Calculated results with some random noise added

HfO2 (P21/c), interstitial B diffusion, monoclinic, charge +3 | approximate r2SCAN | migration energy (along [0 0 1]) 0.67 eV